Machine-learning estimates, not calculations

formula & functional & remark & ideal work of separation [J m-2] \\
\hline
Ir$_3$Ge$_7$ (110) grown on As$_2$Se$_3$ (010) & ML-r2SCAN+rVV10 & this method failed a lab check: work of separation & 1.01 \\